# ML estimates for materials that may not exist (not simulated directly)

1. As (01-12)/1L HfS2: ML-r2SCAN+rVV10 unrelaxed interfacial cleavage energy 0.34 J/m2
2. Ca3Cd(O2)4 (P2): ML-r2SCAN meta-GGA G 39.5 GPa
3. In2S3SeZn (Imm2), (103) facet: ML-r2SCAN meta-GGA surface formation energy 0.51 J/m2
4. AsMgSbSi (Cc), vacant Sb site (Va_Sb): ML-r2SCAN with HSE06 band edges (remark: further charges may be stable) transition level ε(1-/0) measured from the VBM 0.61 eV